Predictions of a model fitted to DFT (not first-principles results)

* TlYTe2 in R-3m, at 300 K: ML-r2SCAN+rVV10 phonon thermal diffusivity 1.2 mm²/s
* orthorhombic ZrAsO₄ in Cmcm, temperature: 300 K: ML-r2SCAN+U phonon thermal diffusivity 2.9 mm²/s
* trigonal Cs₂PdF₆ in P3̄m1, temperature: 300 K: ML-r2SCAN phonon thermal diffusivity 0.5 mm²/s
* orthorhombic LiSnSN in Pca2₁, temperature: 300 K: ML-r2SCAN phonon thermal diffusivity 5 mm²/s
* trigonal MgZr₂MnAs₄O₁₄ in P3m1, temperature: 300 K: ML-r2SCAN+U phonon thermal diffusivity 1.2 mm²/s
* monoclinic Rb₂BeF₄ in P2₁/c, temperature: 300 K: ML-r2SCAN phonon thermal diffusivity 0.35 mm²/s
* tetragonal CoP₂O₄ in P4₂/m, temperature: 300 K: ML-r2SCAN+U phonon thermal diffusivity 2.3 mm²/s
* triclinic Ge₅AsPO₁₀ in P1̄, temperature: 300 K: ML-r2SCAN phonon thermal diffusivity 0.7 mm²/s
* AgMgGaTe3 in Cm, at 300 K: ML-r2SCAN+rVV10 phonon thermal diffusivity 1.7 mm²/s
* monoclinic Rb₂Ga₂Se₃ in C2/m, temperature: 300 K: ML-r2SCAN+rVV10 phonon thermal diffusivity 0.9 mm²/s
* triclinic PbBr₃ in P1̄, temperature: 300 K: ML-r2SCAN+U+rVV10 phonon thermal diffusivity 0.34 mm²/s
* monoclinic YBiS₃ in P2₁/m, temperature: 300 K: ML-r2SCAN+rVV10 phonon thermal diffusivity 2.3 mm²/s
* tetragonal Zn₂SnSiP₄ in I4̄, temperature: 300 K: ML-r2SCAN phonon thermal diffusivity 15 mm²/s
* orthorhombic Li₂PdO₂ in Immm, temperature: 300 K: ML-r2SCAN phonon thermal diffusivity 7 mm²/s
* CsCeMn2CuBi2O9 in C2/c, at 300 K: ML-r2SCAN phonon thermal diffusivity 0.9 mm²/s
* SrLaAgS3 in Cmcm, at 300 K: ML-r2SCAN+rVV10 phonon thermal diffusivity 0.9 mm²/s
* monoclinic CuU₃O₈ in C2/m, temperature: 300 K: ML-r2SCAN+U phonon thermal diffusivity 1.5 mm²/s
* rhombohedral SrSb₂Te₄ in R3̄m, temperature: 300 K: ML-r2SCAN+rVV10 phonon thermal diffusivity 1.4 mm²/s
* monoclinic Li₅NpO₆ in C2/m, temperature: 300 K: ML-r2SCAN phonon thermal diffusivity 1.0 mm²/s
* rhombohedral Mg₂Sc₃CrTe₈ in R3̄m, temperature: 300 K: ML-r2SCAN phonon thermal diffusivity 3.5 mm²/s
* orthorhombic CaMn₂S₄ in Fdd2, temperature: 300 K: ML-r2SCAN phonon thermal diffusivity 1.3 mm²/s
* orthorhombic RbHoCdO₃ in Cmcm, temperature: 300 K: ML-r2SCAN+rVV10 phonon thermal diffusivity 1.8 mm²/s
* Mg2Sn2As3P in C2, at 300 K: ML-r2SCAN+rVV10 phonon thermal diffusivity 9 mm²/s
* tetragonal V₂MgSiTe₄ in I4̄2m, temperature: 300 K: ML-r2SCAN+rVV10 phonon thermal diffusivity 4 mm²/s
* NaNb3O8 in Fmmm, at 300 K: ML-r2SCAN phonon thermal diffusivity 1.2 mm²/s
* tetragonal ZnGeTe₂ in I4̄2d, temperature: 300 K: ML-r2SCAN+rVV10 phonon thermal diffusivity 3.2 mm²/s
* monoclinic Cd₃Te₂Se in Cc, temperature: 300 K: ML-r2SCAN+rVV10 phonon thermal diffusivity 2.7 mm²/s
* tetragonal AgCd₂AlO₄ in I4̄2m, temperature: 300 K: ML-r2SCAN phonon thermal diffusivity 0.5 mm²/s
* AgMnGaSe3 in Cm, at 300 K: ML-r2SCAN phonon thermal diffusivity 0.7 mm²/s
* cubic LiMgF₃ in Pm3̄m, temperature: 300 K: ML-r2SCAN+U phonon thermal diffusivity 2.1 mm²/s
* trigonal Ba₃Nb₂In₄W₃O₁₅ in P3̄m1, temperature: 300 K: ML-r2SCAN+U phonon thermal diffusivity 1.6 mm²/s
* rhombohedral MgSn(ScO₃)₂ in R3̄, temperature: 300 K: ML-r2SCAN+U phonon thermal diffusivity 3.7 mm²/s